Machine-learning estimates, not calculations

| crystal | method | work of interfacial separation [J m-2] |
|---|---|---|
| SnSb2Te4(0001)/Si(111) interface | ML-predicted r2SCAN+rVV10 | 1.1 |
| P63/mmc Ru(0001) on Fm-3m Co2MnAl(111) | ML-predicted r2SCAN+rVV10 | 5 |